Formula  Space group  Case  Functional  Result
Al6IrMg5  Cmmm  -  ML-r2SCAN meta-GGA  unscreened plasma frequency 5.22 eV
SmPt3Rh2  P6/mmm  neutral vacancy on the Rh sublattice, in the rhodium-rich limit  ML-r2SCAN meta-GGA  formation energy E_f 0.71 eV
tetragonal AlInAs2(001) [zincblende (100)] covered by hexagonal AlN(10-10), lattice match 2  -  -  ML-r2SCAN+rVV10 with HSE06 band edges  VBO (AlN relative to AlInAs2) -2.04 eV
TlZn21Cd7Te28Se2  P2_1/m  -  ML-r2SCAN+rVV10  estimated energy gap 0.00 eV